crystal  space group  system  theory  remark  result
Pm(0001)/InSb(100) Schottky contact  -  -  ML-r2SCAN+rVV10 with HSE06 band edges  this method failed a lab check; 4f levels left out  Schottky barrier to the conduction band -0.17 eV
Cu3 In8 O16 Zn1  P1  -  ML-r2SCAN+U  -  K_0 162 GPa
C8H6O5Zn  Pca21  -  ML-r2SCAN+rVV10  -  valence-band hole effective mass 6.2 m0
P21/m ZrTe3(001) on F-43m ZnTe(100)  -  -  ML-r2SCAN+rVV10  this method failed a lab check  work of separation 0.27 J/m²
Ga6 O13 Sr4  I-43m  -  ML-r²SCAN  -  heat of formation -2.45 eV/atom
H8 Sb4 Th5  R-3m  (0001) face  ML-r²SCAN  -  valence band maximum below the vacuum level 3.77 eV
1L-MoSSe (Se side down) in contact with Sb(01-12)  -  -  ML-r2SCAN+rVV10 with HSE06 band edges  this method failed a lab check  Schottky barrier to the conduction band 0.71 eV
CoSi(100) with a ZnRh2O4(110) overlayer  -  -  ML-r2SCAN+rVV10  this method failed a lab check  work of separation 3.09 J/m²